Output of a DFT surrogate for known or invented materials (not first-principles results)

ML-r2SCAN+rVV10 run on La₅SnTe₄ (I4/mmm, no. 139) finished: daylight through a 10 nm film = 53.1 %
ML-r²SCAN run on Ag₃Se₁₄Sr₈ (P2₁2₁2, no. 18) finished: daylight through a 10 nm film = 81.1 %
ML-r²SCAN run on Fe₂Sr (P6/mmm, no. 191) finished: daylight through a 10 nm film = 31.9 %
ML-r²SCAN run on Ga₈Mg₂Sn (Cmmm, no. 65) finished: daylight through a 10 nm film = 10.7 %
ML-r²SCAN run on Mn₂ScSi₂ (I4/mmm, no. 139) finished: daylight through a 10 nm film = 25.1 %
ML-r²SCAN run on Au₇Ba₅CaPt₂ (Amm2, no. 38) finished: daylight through a 10 nm film = 42.2 %
ML-r2SCAN+rVV10 run on PbSeTa₂ (P4/nmm, no. 129) finished: daylight through a 10 nm film = 27.9 %
ML-r²SCAN run on B₃BaIr₅V₂ (Cmcm, no. 63) finished: daylight through a 10 nm film = 17.8 %
ML-r²SCAN run on Co₃CrGa₂V₂ (Pn3̄m, no. 224) finished: daylight through a 10 nm film = 11.2 %
ML-r2SCAN+rVV10 run on CrMo₂S₆ (C2/m, no. 12) finished: daylight through a 10 nm film = 40.4 %
ML-r²SCAN run on Hf₉S₃Ta₈V₁₆ (P3m1, no. 156) finished: daylight through a 10 nm film = 18.4 %
ML-r²SCAN run on MgNb5B2 (I4/mcm) finished: daylight through a 10 nm film = 21.2 %
ML-r²SCAN run on Au₉Mg₄ (P4̄3m, no. 215) finished: daylight through a 10 nm film = 31.1 %
ML-r²SCAN run on Ir₂MnSi (P4/mmm, no. 123) finished: daylight through a 10 nm film = 22.1 %
ML-r²SCAN run on Y4Ir3Ag (P4/mmm) finished: daylight through a 10 nm film = 43.9 %
ML-r²SCAN run on La2Pd6As3 (P-62m) finished: daylight through a 10 nm film = 24.7 %
ML-r²SCAN run on Au₃ScSn₂ (P4/mmm, no. 123) finished: daylight through a 10 nm film = 19.2 %
ML-r²SCAN run on Al₃Ga₂Mn₃Ni₇ (P4mm, no. 99) finished: daylight through a 10 nm film = 34.9 %
ML-r²SCAN run on YbRu2IrY2 (Cmmm) finished: daylight through a 10 nm film = 26.2 %
ML-r2SCAN+rVV10 run on BiCSc₃ (Pm3̄m, no. 221) finished: daylight through a 10 nm film = 47.0 %
ML-r²SCAN run on CuSnTi₆ (Pm3̄, no. 200) finished: daylight through a 10 nm film = 26.6 %
ML-r²SCAN run on YNiGe3 (I4mm) finished: daylight through a 10 nm film = 15.9 %
ML-r²SCAN run on CrNiPd (P6̄2m, no. 189) finished: daylight through a 10 nm film = 21.0 %
ML-r²SCAN run on Ga₂NiSr₂Zn (Ibam, no. 72) finished: daylight through a 10 nm film = 32.9 %
ML-r²SCAN run on MnRh₂Zr (P4/mmm, no. 123) finished: daylight through a 10 nm film = 17.5 %
ML-r²SCAN run on Ni₃Rh₂Sr₂ (C2/m, no. 12) finished: daylight through a 10 nm film = 27.0 %
ML-r²SCAN run on Hf₃La₂Zn₂ (R3m, no. 160) finished: daylight through a 10 nm film = 18.4 %
ML-r²SCAN run on Fe₁₂Tc₁₇ (I4̄3m, no. 217) finished: daylight through a 10 nm film = 11.2 %
ML-r²SCAN run on VFeCoPt (I-4m2) finished: daylight through a 10 nm film = 12.0 %
ML-r²SCAN run on Ag₃Co₄Pd₃Ti₃Y₄ (P6̄m2, no. 187) finished: daylight through a 10 nm film = 23.3 %
ML-r²SCAN run on Cu₃La₃Zn (Cmcm, no. 63) finished: daylight through a 10 nm film = 29.2 %
ML-r²SCAN run on Pd₂Si₂Sr (Cmcm, no. 63) finished: daylight through a 10 nm film = 33.3 %